Values estimated by a neural network for possibly hypothetical materials (not simulated directly).

CsNbOF<sub>4</sub> (C2, No. 5)
functional: ML-r2SCAN and r2SCAN+rVV10
highest polar longitudinal frequency: 936 cm-1

MgSiO3 (C2/c), (110) surface
functional: ML-r2SCAN+U
tensile surface stress averaged over directions: 1.4 N/m

K<sub>2</sub>GdIO<sub>6</sub> (Fm-3m, No. 225)
functional: ML-DFT-r2SCAN
electron density of states mass: 0.6 m_e

LaNi<sub>3</sub>ZnAl (P2/m, No. 10)
functional: ML-DFT-r2SCAN
highest plasma frequency: 5.1 eV

SmNi2P2 (I4/mmm)
functional: ML-DFT-r2SCAN
lowest plasmon: 18 eV

Li<sub>2</sub>Cd<sub>2</sub>Ni<sub>3</sub>O<sub>8</sub> (C2/c, No. 15)
functional: ML-DFT-r2SCAN
lead of parallel spins over the best other order: -2 meV per magnetic atom

HfRu<sub>5</sub>Cu<sub>2</sub> (P3, No. 143)
functional: ML-DFT-r2SCAN
interband ε2 (5 eV): 10

Ni5AgTe4 (P4/mmm)
functional: ML-DFT-r2SCAN
resistivity times mean free path along best axis: 9 ×10⁻¹⁶ Ω m²